Estimates for ideal, clean interfaces

SiSe2(100) [Ibam] deposited on YPO4(110) [I4_1/amd] was studied in surrogate r²SCAN+rVV10, where its interfacial work of separation equals 0.26 J/m2.

Within surrogate r²SCAN+rVV10, Rh(100) [Fm-3m] deposited on CoGe2(201) [Cmce] is found to have an interfacial work of separation of 4.2 J/m2.

Within surrogate r²SCAN+rVV10, Ge(100) [Fd-3m] deposited on NdOCl(001) [P4/nmm] is found to have an interfacial work of separation of 0.42 J/m2.

Al5C3N(0001) [P6_3/mmc] deposited on SrCl2(111) [Fm-3m] was studied in surrogate r²SCAN+rVV10, where its interfacial work of separation equals 0.26 J/m2.

IrGe4(10-10) [P3_121] deposited on ZnSiN2(100) [Pna2_1] was studied in surrogate r²SCAN+rVV10 (remark: this method failed a lab check: work of separation), where its interfacial work of separation equals 1.76 J/m2.

C2/m Sr2Ru3O10(100) on P6/mmm HfB2(0001) was studied in surrogate r²SCAN+rVV10, where its interfacial work of separation equals 5.67 J/m2.

Fm-3m Co2MnSi(211) on I4/mmm K2MgH4(001) was studied in surrogate r²SCAN+rVV10 (remark: this method failed a lab check: work of separation), where its interfacial work of separation equals 0.93 J/m2.

I4/mcm Mo5Ge3(100) on Pnma NiSi(001) was studied in surrogate r²SCAN+rVV10, where its interfacial work of separation equals 2.95 J/m2.

Within surrogate r²SCAN+rVV10, Nb2C(100) [Pnma] deposited on Na3As(10-10) [P6_3/mmc] (remark: this method failed a lab check: work of separation) is found to have an interfacial work of separation of 1.3 J/m2.

Mo5Si3(110) [I4/mcm] deposited on Cu2GeTe3(010) [Imm2] was studied in surrogate r²SCAN+rVV10, where its interfacial work of separation equals 2.3 J/m2.

Within surrogate r²SCAN+rVV10, YPt3(110) [Pm-3m] deposited on GaAs(100) [F-43m] (remark: this method failed a lab check: work of separation) is found to have an interfacial work of separation of 3.01 J/m2.

Within surrogate r²SCAN+rVV10, the rock salt-structured NaF(001)–AgMg(110) interface (remark: this method failed a lab check: a work of adhesion's change between two substrates) is found to have an interfacial work of separation of 0.42 J/m2.

Within surrogate r²SCAN+rVV10, RuB2(100) [Pmmn] deposited on Zr5Ge3(0001) [P6_3/mcm] is found to have an interfacial work of separation of 3.48 J/m2.

Within surrogate r²SCAN+rVV10, F-43m BAs(111)B on P63/mmc WSe2(0001) is found to have an interfacial work of separation of 0.39 J/m2.

V8N(100) [P4_2/mnm] deposited on TaRu(101) [P4/mmm] was studied in surrogate r²SCAN+rVV10, where its interfacial work of separation equals 5.61 J/m2.

Within surrogate r²SCAN+rVV10, Nb(100) [Im-3m] deposited on PtSn(10-11) [P6_3/mmc] is found to have an interfacial work of separation of 4.04 J/m2.